Surrogate-model predictions

* GaN, Br-Al pair (Br_N–Al_Ga): ML-HSE06 E_bind for Al_Ga^{0} + Br_N^{2+} ⇌ (Al_Ga-Br_N)^{2+} (> 0 is attractive) 0 eV
* polar orthorhombic HfO2 (Pca21, no. 29), Te-F pair (Te_O–F_O): ML-HSE06 E_bind for neutral defects (> 0 is attractive) 0.61 eV
* 4H-SiC, C-I pair (C_i–I_Si): ML-HSE06 (remark: shallow levels aren't counted) ε(3+/2+) − Ev 0.24 eV
* cubic CaF2, Ni-Y pair (Ni_i–Y_Ca): surrogate HSE06 (remark: shallow levels aren't counted) ε(2+/+) − Ev 4.64 eV
* rhombohedral LaAlO3 (R-3c), Hf on Al's site next to Ti on La's site: ML-estimated HSE06 (remark: shallow levels aren't counted) ε(2+/+) − Ev 3.05 eV
* α-quartz SiO2, Na-vacancy pair (Na_i–Va_O): surrogate HSE06 (remark: shallow levels aren't counted) ε(0/−) − Ev 6.55 eV
* tetragonal SrTiO3 (I4/mcm, no. 140), diffusion of O-site Ga via O vacancies, q = +1: ML-estimated r²SCAN migration barrier 1.61 eV
* AlN, diffusion of Al-site Cd via Al vacancies, q = -4: ML-predicted HSE06 migration barrier 2.45 eV
* HfZrO4 (Pc), Mg migration by the interstitial mechanism, ordered ferroelectric, charge 0: estimated HSE06 migration barrier 1.77 eV
* GaP, B interstitial migration, q = 0: ML-estimated r²SCAN migration barrier 0.88 eV
* baddeleyite (ZrO2), Cl-Cd pair (Cl_O–Cd_Zr): surrogate HSE06 (remark: shallow levels aren't counted) ε(3+/+) − Ev 0.59 eV
* corundum (Al2O3), Ta-Sn pair (Ta_Al–Sn_Al): ML-predicted HSE06 E_bind for Fermi level in the middle of the gap (> 0 is attractive) -0.84 eV
* hafnon (HfSiO4), Fe-Cl pair (Fe_Hf–Cl_O): ML-predicted HSE06 (remark: shallow levels aren't counted) ε(2+/+) − Ev 0.2 eV
* rhombohedral YOF (R-3m, no. 166), Si interstitial migration, q = +2: ML-estimated r²SCAN migration barrier 1.59 eV
* rutile GeO2, Ge-Na pair (Ge_i–Na_Ge): ML-estimated HSE06 (remark: shallow levels aren't counted) ε(2+/+) − Ev 1.27 eV
* β-Ga2O3, Nb-N pair (Nb_Ga–N_O): estimated HSE06 E_bind for N_O^{+} + Nb_Ga^{2+} ⇌ (N_O-Nb_Ga)^{3+} (> 0 is attractive) -0.72 eV